Surrogate-model predictions

Calculations on As on N's site next to Se on N's site in wurtzite GaN [P63mc] with ML-HSE06 hybrid DFT yield a binding energy (positive if they attract) (As_N(+1) + Se_N(+1) → As_N–Se_N(+2)) of -0.12 eV.
Calculations on the Mo_Ga–Cl_O center in beta-gallia [C2/m, No. 12] with surrogate HSE06 hybrid DFT yield a binding energy (positive if they attract) (Cl_O(+1) + Mo_Ga(+3) → Cl_O–Mo_Ga(+4)) of -1.36 eV.
Calculations on the Be_i–F_As center in zinc-blende aluminum arsenide with ML-predicted HSE06 hybrid DFT yield a binding energy (positive if they attract) (F_As(0) + Be_i(+2) → F_As–Be_i(+2)) of 1.24 eV.
With estimated HSE06 hybrid DFT, we obtain for the Zn_Al–Si_N center in wurtzite aluminum nitride [P63mc, No. 186] a binding energy (positive if they attract) (Si_N(+3) + Zn_Al(0) → Si_N–Zn_Al(+3)) of 3.17 eV.
With surrogate HSE06 hybrid DFT, we obtain for B on C's site next to interstitial N in C [Fd-3m] a binding energy (positive if they attract) (between neutral defects) of 3.34 eV.
With surrogate HSE06 hybrid DFT, we obtain for the Zr_Sn–P_Sn center in tetragonal stannous oxide a binding energy (positive if they attract) (between neutral defects) of 0.17 eV.
Calculations on the Te_N–Ca_Si center in β-silicon nitride with ML-estimated HSE06 hybrid DFT yield a binding energy (positive if they attract) (Ca_Si(-2) + Te_N(-1) → Ca_Si–Te_N(-3)) of 0.04 eV.
Calculations on the Mn_i–Ba_Al center in sapphire (aluminium oxide) with ML-predicted HSE06 hybrid DFT yield a binding energy (positive if they attract) (Ba_Al(0) + Mn_i(+3) → Ba_Al–Mn_i(+3)) of 1.69 eV.
With surrogate HSE06 hybrid DFT, we obtain for the In_Si–Ag_Si center in c-silicon a binding energy (positive if they attract) (Ag_Si(+1) + In_Si(-1) → Ag_Si–In_Si(0)) of 1.37 eV.
Calculations on the Fe_i–V_O center in rutile germanium oxide [P42/mnm, No. 136] with ML-estimated HSE06 hybrid DFT yield a binding energy (positive if they attract) (Fermi level at mid-gap) of 0.26 eV.
Calculations on the Pt_Si–Cl_C center in 4H-silicon carbide with estimated HSE06 hybrid DFT yield a binding energy (positive if they attract) (between neutral defects) of 4.51 eV.
Calculations on the V_O–As_O center in monoclinic hafnium dioxide [P21/c, No. 14] with ML-HSE06 hybrid DFT yield a binding energy (positive if they attract) (As_O(+5) + v_O(+2) → As_O–v_O(+7)) of -1.22 eV.
With ML-estimated HSE06 hybrid DFT, we obtain for Ta on Cd's site next to a vacancy of Te in zinc-blende CdTe [F-43m] a binding energy (positive if they attract) (Fermi level at the conduction band's bottom) of 0.18 eV.
Calculations on Mo on B's site next to Zn on B's site in cubic BAs [F-43m] with ML-predicted HSE06 hybrid DFT yield a binding energy (positive if they attract) (Mo_B(+2) + Zn_B(-1) → Mo_B–Zn_B(+1)) of 0.9 eV.
With ML-HSE06 hybrid DFT, we obtain for F on O's site next to interstitial Ni in anatase TiO2 [I41/amd] a binding energy (positive if they attract) (between neutral defects) of 0.07 eV.
With ML-predicted HSE06 hybrid DFT, we obtain for the Y_Ca–Ga_Ca center in fluorite calcium fluoride a binding energy (positive if they attract) (between neutral defects) of 2.53 eV.
Calculations on Sc on Zn's site next to Ti on Zn's site in wurtzite ZnO [P63mc] with ML-predicted HSE06 hybrid DFT yield a binding energy (positive if they attract) (between neutral defects) of -0.42 eV.
With ML-HSE06 hybrid DFT, we obtain for the F_i–Cr_i center in monoclinic zirconium oxide [P21/c, No. 14] a binding energy (positive if they attract) (Cr_i(+1) + F_i(-1) → Cr_i–F_i(0)) of 0.48 eV.
With ML-HSE06 hybrid DFT, we obtain for the Cl_i–Mo_S center in molybdenite (molybdenum(IV) sulfide) [P63/mmc, No. 194] a binding energy (positive if they attract) (Mo_S(0) + Cl_i(-1) → Mo_S–Cl_i(-1)) of 0.43 eV.
Calculations on the Li_Be–C_Be center in wurtzite beryllia with estimated HSE06 hybrid DFT yield a binding energy (positive if they attract) (C_Be(0) + Li_Be(-1) → C_Be–Li_Be(-1)) of 0.46 eV.
With estimated HSE06 hybrid DFT, we obtain for the F_i–Te_As center in CuAu-I ordered In0.5Ga0.5As (an ordered alloy) a binding energy (positive if they attract) (Fermi level at mid-gap) of 0.43 eV.
Calculations on the F_O–Ag_In center in bixbyite indium sesquioxide with ML-predicted HSE06 hybrid DFT yield a binding energy (positive if they attract) (Ag_In(+1) + F_O(+1) → Ag_In–F_O(+2)) of 0.01 eV.
With surrogate HSE06 hybrid DFT, we obtain for the Li_Y–Al_Y center in bixbyite yttrium(III) oxide a binding energy (positive if they attract) (Al_Y(+1) + Li_Y(0) → Al_Y–Li_Y(+1)) of 1.33 eV.
Calculations on the Y_Zr–P_O center in zircon-type ZrSiO4 with ML-predicted HSE06 hybrid DFT yield a binding energy (positive if they attract) (P_O(+3) + Y_Zr(-1) → P_O–Y_Zr(+2)) of 1.31 eV.